# Properties predicted by machine learning for real and hypothetical materials (not first-principles results)

1. CmHf6N9 (space group R-3), neutral nitrogen-site vacancy, N-rich limit: ML-DFT-r2SCAN formation energy 4.37 eV
2. CaMnHgO4 (space group Pnma), neutral O vacancy, O-rich: ML-r2SCAN+U formation energy 1.88 eV
3. SrCd3Cu4Se8 (space group P-1), neutral copper-site vacancy, Cu-rich limit: ML-r2SCAN+rVV10 formation energy 0.95 eV
4. Cu3AsBi4 (space group Pmn2_1), neutral arsenic-site vacancy, As-rich limit: ML-DFT-r2SCAN formation energy 0.98 eV
5. Th2Cd4Re3Mo3 (space group I41/amd), neutral Re vacancy, Re-rich: ML-DFT-r2SCAN formation energy 2.11 eV
6. Sr3Bi2S6 (space group R-3m), neutral strontium-site vacancy, Sr-rich limit: ML-r2SCAN+rVV10 formation energy 6.83 eV
7. NaPtAsS2 (space group P2_1), neutral arsenic-site vacancy, As-rich limit: ML-r2SCAN+rVV10 formation energy 2.33 eV
8. Sc2Mg12N3 (space group P3m1), neutral Mg vacancy, Mg-rich: ML-DFT-r2SCAN formation energy 0.68 eV
9. C12H16Cu2N8 (space group Fdd2), neutral carbon-site vacancy, C-rich limit: ML-DFT-r2SCAN formation energy 0.25 eV
10. In3Ni3AgAs2PS3 (space group R3m), neutral Ag vacancy, Ag-rich: ML-r2SCAN+rVV10 formation energy 0.38 eV
11. ZrNi4Sb (space group F-43m), neutral antimony-site vacancy, Sb-rich limit: ML-DFT-r2SCAN formation energy 0.77 eV
12. GaAsO4 (space group C2/m), neutral gallium-site vacancy, Ga-rich limit: ML-DFT-r2SCAN formation energy 9.94 eV
13. TiSn15S32 (space group R-3m), neutral titanium-site vacancy, Ti-rich limit: ML-r2SCAN+rVV10 formation energy 7.40 eV
14. SrZnO2 (space group Cmcm), neutral Zn vacancy, Zn-rich: ML-DFT-r2SCAN formation energy 5.03 eV
15. Ru8OV2 (space group C2/m), neutral vanadium-site vacancy, V-rich limit: ML-DFT-r2SCAN formation energy 3.08 eV
16. HfZrN2 (space group P6_3/mmc), neutral nitrogen-site vacancy, N-rich limit: ML-DFT-r2SCAN formation energy 4.12 eV
17. Ba3SnOS3 (space group R3m), neutral oxygen-site vacancy, O-rich limit: ML-DFT-r2SCAN formation energy 5.17 eV
18. TiAl4C4 (space group P-6m2), neutral Al vacancy, Al-rich: ML-DFT-r2SCAN formation energy 3.08 eV
19. In3BSb4 (space group P-43m), neutral indium-site vacancy, In-rich limit: ML-r2SCAN+rVV10 formation energy 2.16 eV
20. MgZn4Te4Se (space group Imm2), neutral selenium-site vacancy, Se-rich limit: ML-r2SCAN+rVV10 formation energy 4.01 eV
21. Y5Ir2O12 (space group C2/m), neutral oxygen-site vacancy, O-rich limit: ML-DFT-r2SCAN formation energy 3.13 eV
22. LiAl2 (space group Fm-3m), neutral Li vacancy, Li-rich: ML-DFT-r2SCAN formation energy 0.90 eV
23. TaIr2Zn (space group I4/mmm), neutral zinc-site vacancy, Zn-rich limit: ML-DFT-r2SCAN formation energy 1.90 eV
24. C4H20N4O6P2Zn (space group P2_1/c), neutral zinc-site vacancy, Zn-rich limit: ML-DFT-r2SCAN formation energy 5.08 eV